Surrogate-model predictions

* bixbyite scandia, vacancy-assisted diffusion of substitutional bromine on oxygen sites, q=+3: surrogate r2SCAN meta-GGA migration barrier 2.1 eV
* diamond-cubic germanium, vacancy-assisted diffusion of substitutional tantalum on germanium sites, q=+1: ML-predicted r2SCAN meta-GGA migration barrier 1.61 eV
* 4H-silicon carbide, vacancy-assisted diffusion of substitutional molybdenum on carbon sites, q=0: ML-HSE06 hybrid DFT migration barrier 5.1 eV
* monoclinic hafnia, vacancy-assisted diffusion of substitutional silver on hafnium sites, q=-6: surrogate r2SCAN meta-GGA migration barrier 2.52 eV
* garnet Y3Al5O12, arsenic hopping between interstitial positions, q=+3: ML-estimated r2SCAN meta-GGA migration barrier 1.28 eV
* C54 titanium disilicide, vacancy-assisted diffusion of substitutional beryllium on silicon sites: ML-estimated r2SCAN meta-GGA migration barrier 0.93 eV
* C [Fd-3m], Ag migration by the interstitial mechanism, diamond-cubic, charge 0: ML-estimated r2SCAN meta-GGA migration barrier 2.04 eV
* rocksalt magnesia, boron hopping between interstitial positions, q=+1: surrogate r2SCAN meta-GGA migration barrier 1.67 eV
* rutile stannic oxide, potassium hopping between interstitial positions, q=+1: ML-HSE06 hybrid DFT migration barrier 0.32 eV
* diamond-cubic silicon, lutetium hopping between interstitial positions, q=+1: estimated r2SCAN meta-GGA migration barrier 1.68 eV
* fluorite-type nickel disilicide, vacancy-assisted diffusion of substitutional hafnium on nickel sites: ML-predicted r2SCAN meta-GGA migration barrier 2.96 eV
* orthorhombic disilicon dinitride oxide, carbon hopping between interstitial positions, q=0: estimated r2SCAN meta-GGA migration barrier 1.92 eV
* bulk 2H-tungsten disulphide, palladium hopping between interstitial positions, q=+2: surrogate HSE06 hybrid DFT migration barrier 1.04 eV
* zircon-type hafnium orthosilicate, titanium hopping between interstitial positions, q=+1: ML-predicted r2SCAN meta-GGA migration barrier 0.69 eV
* tetragonal zirconium dioxide, silicon hopping between interstitial positions, q=-2: ML-predicted HSE06 hybrid DFT migration barrier 1.26 eV
* β-gallium(III) oxide, carbon hopping between interstitial positions, q=-2: ML-predicted HSE06 hybrid DFT migration barrier 1.52 eV
* cuprite copper(I) oxide, barium hopping between interstitial positions, q=+2: ML-predicted HSE06 hybrid DFT migration barrier 0.5 eV
* WSe2 [P63/mmc], P migration by the interstitial mechanism, bulk 2H, charge 0: estimated r2SCAN meta-GGA migration barrier 1.02 eV
* SnO [P4/nmm], Nb migration by the interstitial mechanism, tetragonal, charge +3: ML-HSE06 hybrid DFT migration barrier 1.29 eV
* rutile titania, vacancy-assisted diffusion of substitutional fluorine on oxygen sites, q=+3: surrogate HSE06 hybrid DFT migration barrier 1.06 eV
* wurtzite gallium(III) nitride, vacancy-assisted diffusion of substitutional oxygen on nitrogen sites, q=+4: estimated r2SCAN meta-GGA migration barrier 2.43 eV
* zincblende zinc telluride, vacancy-assisted diffusion of substitutional manganese on zinc sites, q=-2: ML-HSE06 hybrid DFT migration barrier 1.27 eV
* GaAs [F-43m], W migration by the interstitial mechanism, zinc-blende, charge +1: surrogate r2SCAN meta-GGA migration barrier 1.07 eV
* fcc elemental silver, vacancy-assisted diffusion of substitutional oxygen on silver sites: ML-estimated r2SCAN meta-GGA migration barrier 0.59 eV